Surrogate-model predictions

Task: estimate the surrogate HSE06 result for a complex of P at a site normally held by O and Re occupying one Hf site at nearest-neighbour separation in monoclinic HfO2.
Answer: binding energy (attraction positive) for P_O(-1) + Re_Hf(0) → P_O–Re_Hf(-1) 0.9 eV